Estimated by a model fitted to DFT

HfO2 (P21/c), phosphorus migration by the vacancy mechanism, monoclinic, on O's site, paired with a vacancy of O, charge +1 / ML-r2SCAN / migration barrier: 2.5 eV
hexagonal La2O3, nearest-neighbour pair of the N_O substitutional defect and one Ag atom in place of a host La atom / surrogate HSE06 (remark: shallow levels aren't counted) / transition level for -2/-3 relative to the VBM: 2.76 eV
4H-SiC, complex of the C_i defect and an interstitial Fe atom at nearest-neighbour separation / ML-estimated HSE06 / charge-conserving binding energy for C_i(0) + Fe_i(+1) → C_i–Fe_i(+1): 1.76 eV
hexagonal GaN, B on Ga's site next to Hf on Ga's site / surrogate HSE06 / binding energy at E_F = the valence band's top: 0.11 eV
wurtzite AlN, complex of boron replacing an aluminum atom and a chromium interstitial / ML-predicted HSE06 (remark: shallow levels aren't counted) / E(0/-1) − E_VBM: 5.38 eV
cuprite Cu2O, Mn atom at an interstitial site beside a Co_i interstitial / ML-HSE06 (remark: shallow levels aren't counted) / ε(+2/+1) − E_V: 0.68 eV
α-Al2O3, Be replacing an Al atom next to a Li atom occupying an Al site / estimated HSE06 (remark: shallow levels aren't counted) / position of the -2/-3 level above the VBM: 2.56 eV
HfZrO4 (Pc), substitutional Ca on the Zr sublattice next to a Ca atom occupying a Zr site, an ordered alloy / ML-estimated HSE06 / binding energy of the complex formed via Ca_Zr(-2) + Ca_Zr(0) → Ca_Zr–Ca_Zr(-2): 0.48 eV
ZrSiO4 (I41/amd), In_Zr-Y_Zr pair / ML-estimated HSE06 / stabilization energy of the pair in In_Zr(+1) + Y_Zr(0) → In_Zr–Y_Zr(+1): 0.36 eV
TaC (Fm-3m), Ga migration by the vacancy mechanism, rock-salt, on C's site, paired with a vacancy of C / estimated r2SCAN / migration energy: 4.12 eV
beta-Si3N4, C on N's site next to Fe on Si's site / estimated HSE06 (remark: shallow levels aren't counted) / transition level above valence band (+1/0): 0.76 eV
c-In2O3, Al at a site normally held by In directly beside C at an interstitial site / ML-HSE06 / binding energy, neutral complex from neutral partners: 0.72 eV
alpha-quartz SiO2 (P3221), Fe in place of one Si atom paired with Sn in place of one Si atom / ML-estimated HSE06 (remark: shallow levels aren't counted) / 0/-1 level, VBM-referenced: 2.37 eV
wurtzite ZnO, nearest-neighbour configuration of one Ba atom in place of a host Zn atom and an empty Zn lattice site / ML-HSE06 / E_B (neutral): 1.43 eV
AlAs (F-43m), Ga migration by the vacancy mechanism, zinc-blende, on As's site, paired with a vacancy of As, charge +1 / ML-estimated r2SCAN / kinetic barrier to long-range diffusion: 2.45 eV
zinc-blende CdTe (F-43m), substitutional C on the Te site and Ta occupying one Cd site on neighbouring sites / ML-estimated HSE06 (remark: shallow levels aren't counted) / transition level above valence band (+1/-1): 0.24 eV
HfSiO4 (I41/amd), B_Hf substitution paired with C in place of one Hf atom / ML-HSE06 / charge-conserving binding energy for B_Hf(0) + C_Hf(+1) → B_Hf–C_Hf(+1): 1.53 eV
bixbyite Sc2O3, Ga_Sc substitution paired with a nitrogen atom occupying an oxygen site / surrogate HSE06 / energy released by the reaction Ga_Sc(0) + N_O(-1) → Ga_Sc–N_O(-1): 0.38 eV
CuAu-I ordered InGaAs2 (P-4m2), Si replacing an In atom beside a Na_In substitution, an ordered alloy / ML-HSE06 / pair binding energy at total charge -1: 0.65 eV
cubic BAs (F-43m), interstitial Co next to interstitial Na / ML-HSE06 (remark: shallow levels aren't counted) / transition level above valence band (+2/+1): 1.02 eV
sinoite (Si2N2O), Cu in place of one Si atom next to a Mn atom occupying a Si site / ML-estimated HSE06 / binding energy of the pair in charge state 0: 1.29 eV
diamond-cubic Ge (Fd-3m), Cl interstitial as a nearest neighbour of substitutional C on the Ge site / estimated HSE06 / binding energy (positive if they attract) (Fermi level at the valence band's top): 0.5 eV
Y2O3, interstitially diffusing As, q = +1, bixbyite / ML-predicted r2SCAN / migration enthalpy: 1.06 eV
cubic BN, Be_int with charge +2 / ML-predicted r2SCAN / rate-limiting migration barrier: 1.19 eV
rutile TiO2, first-neighbour pair formed by substitutional I on the O site and substitutional Ga on the Ti site / ML-HSE06 / binding energy, neutral complex from neutral partners: 3.53 eV
silicon, Bi on Si's site next to interstitial Li / estimated HSE06 (remark: shallow levels aren't counted) / position of the +1/0 level above the VBM: 0.94 eV
SiGe, ordered as zinc blende (the real alloy is random), As_Si-Ba_Ge pair / ML-estimated HSE06 / binding energy at E_F = mid-gap: 0.8 eV
zinc-blende ZnTe, Sn_Zn substitutional defect paired with one Cl atom in place of a host Te atom at nearest-neighbour distance / estimated HSE06 / binding energy of the neutral pair: 0.81 eV
zinc-blende GaP (F-43m), Se_P substitutional defect in the first coordination shell of a single Nb atom replacing Ga / ML-predicted HSE06 / binding energy (attraction positive) for Nb_Ga(-1) + Se_P(+1) → Nb_Ga–Se_P(0): 0.8 eV
monoclinic ZrO2, complex of Re replacing a Zr atom and a Sn_Zr substitution / surrogate HSE06 / binding energy (positive if they attract) (Fermi level at mid-gap): 0.19 eV
beta-Ga2O3 (C2/m), F on O's site next to I on O's site / estimated HSE06 / binding energy in the neutral charge state: -0.14 eV
Y3Al5O12, Cr atom at an interstitial site with charge +3, garnet / surrogate r2SCAN / migration energy: 1.08 eV